| Compound | Space group | System | Method | Remark | Result |
|---|---|---|---|---|---|
| Sc₂Sb/ZnO(0001̄) Schottky contact | - | - | ML-r2SCAN with HSE06 band edges | this method failed a lab check | n-type barrier height 0.0 eV |
| amorphous ZrO₂-SiO₂-Nb₂O₅-Y₂O₃ (molar ratio 42.4:40:11.8:5.9) | - | - | ML-r2SCAN+rVV10 | a learned potential made the glass | mass density (ρ) 4.2 g/cm^3 |
| (010)-oriented orthorhombic SrLaO₂I surface | Cmcm, no. 63 | - | ML-r2SCAN+rVV10 | - | ionization potential (IP) 6.4 eV |
| LiCuGe2 | Fm-3m | (210) surface | ML-GGA-PBEsol | - | workfunction 3.9 eV |
| Al₀.₄₃₇₅Ga₀.₅₆₂₅Sb/InP₀.₅Sb₀.₅ interface on GaSb(110) | - | - | ML-HSE06 with spin–orbit coupling | this method failed a lab check | valence-band offset (first layer minus the second layer) 0.1 eV |
| monoclinic SbScSe₃ | P2₁/m, no. 11 | - | ML-r2SCAN+rVV10 | - | mh* 0.5 m_0 |
| (101̄1)-oriented hexagonal Ca₄CuAgAs₂ surface | P6₃/mmc, no. 194 | - | an ML model of the study of adsorption in HSE06+D4 (starting from r2SCAN's structures) | - | ΔE_ads of O (HSE06-D4) -1.6 eV |
| monoclinic CsRbAuP | P2₁/m, no. 11 | - | ML-r2SCAN+rVV10 | - | mh* 2.0 m_0 |
| rhombohedral Sc₆AlSi₂Ir₃ | R3, no. 146 | - | ML-r²SCAN | - | K0 127 GPa |
| Sr2PtZn7 | P-4m2 | - | ML-r²SCAN | - | shear elastic modulus 18 GPa |
| PbTiO3/SrHf0.5Ge0.5O3 on SrTiO3(001) | - | - | an ML model of a dielectric-dependent hybrid with spin–orbit coupling | this method failed a lab check | valence-band offset (first layer minus the second layer) 1.6 eV |
| GaAs/In₀.₁₂₅Al₀.₆₈₇₅Ga₀.₁₈₇₅P interface on InP(001) | - | - | ML-HSE06 with spin–orbit coupling | this method failed a lab check | valence-band offset (first layer minus the second layer) 0.6 eV |
| amorphous Ga₂O₃-ZrO₂ (molar ratio 55:45) | - | - | ML-r2SCAN+rVV10 | a learned potential made the glass | mass density (ρ) 5.3 g/cm^3 |
| amorphous B₆₇Y₁₈H₈N₇ (3.173 g/cc) | - | - | ML-r2SCAN+rVV10 | a learned potential made the glass | E-modulus 411 GPa |
| Hf₂Ni/AlAs(001) Schottky contact | - | - | ML-r2SCAN with HSE06 band edges | this method failed a lab check | n-type barrier height 0.8 eV |
| tetragonal CeAuSb₂ | P4/nmm, no. 129 | neutral point defect V(Sb), Sb-rich | ML-r²SCAN | - | energy of formation 1.1 eV |
| SiSe₂(100)/AlTaO₄(001) interface | - | - | ML-r2SCAN+rVV10 with HSE06 band edges | - | valence-band offset (film minus the substrate) 2.4 eV |
| BaMn2P2 | I4/mmm | - | ML-r2SCAN and PBEsol+U | - | electronic part of the relative permittivity (εel) 13 |
| amorphous SiO₂/HfO₂ with a mixed-oxide dipole layer (75% Yb, 25% Ge) | - | - | ML-r²SCAN | a learned potential made the glass; this method failed a lab check; the HfO2 is largely crystalline | gate threshold voltage shift -0.21 V |
| Zn₀.₃₇₅Mg₀.₆₂₅Se/InP interface on InP(001) | - | - | ML-HSE06 with spin–orbit coupling | this method failed a lab check | valence-band offset (first layer minus the second layer) -0.9 eV |
| Hg₀.₆₈₇₅Zn₀.₃₁₂₅Se₀.₀₆₂₅Te₀.₉₃₇₅/CdTe interface on CdTe(001) | - | - | ML-HSE06 with spin–orbit coupling | this method failed a lab check | valence-band offset (first layer minus the second layer) 0.4 eV |
| CoAl(100) contact to CaCl₂(010) | - | - | ML-r2SCAN+rVV10 with HSE06 band edges | this method failed a lab check | n-type barrier height 2.8 eV |
| monolayer SnO on In(101) | - | - | ML-r2SCAN+rVV10 with HSE06 band edges | this method failed a lab check | n-type barrier height 1.6 eV |
| amorphous TiO₂-Al₂O₃-HfO₂ (molar ratio 57.7:28.2:14.1) | - | - | ML-r²SCAN | a learned potential made the glass | static dielectric constant 18 |
| monoclinic potassium tetrafluoroargentate(II) | - | - | ML-r²SCAN | - | shear elastic modulus 14 GPa |
| TiCu/InAlP₂(110) Schottky contact | - | - | ML-r2SCAN with HSE06 band edges | this method failed a lab check | n-type barrier height 0.9 eV |
| rhombohedral Li₃Hf₃V₅Co₈Si₈ | R3m, no. 160 | - | ML-TASK | - | estimated VBM–CBM gap 1.0 eV |
| amorphous Se₅₈Si₃₃Ge₉ | - | - | ML-r2SCAN+D3 | a learned potential made the glass | per-atom formation energy -0.3 eV atom⁻¹ |
| LaS(100)/Ba₅Sb₄(001), fit 2 | - | - | ML-r2SCAN+rVV10 | this method failed a lab check | ideal work of separation (W_sep) 0.6 J/m² |
| monoclinic SiS₂ (silicon disulfide) | P2₁/c, no. 14 | point defect Cl(S) | ML-r2SCAN+rVV10 with HSE06 band edges | further charges may be stable | trap level Et − Ev (0/+) 2.5 eV |
| SrTiO₃/Ca₀.₅Pb₀.₅SnO₃ interface on CaTiO₃(001) | - | - | an ML model of a dielectric-dependent hybrid with spin–orbit coupling | this method failed a lab check | conduction-band offset (second layer minus the first layer) 0.8 eV |
| CuGaS₂(101)/LiC(112) | - | - | ML-r2SCAN+rVV10 | this method failed a lab check | ideal work of separation (W_sep) 0.7 J/m² |